Values estimated by a neural network for real and hypothetical materials (not first-principles results)

[ML-r2SCAN+rVV10] LaNi2 (100) (Fd-3m) on a SrMg (110) (Pm-3m) substrate, lattice match 3: contact potential = 0.38 eV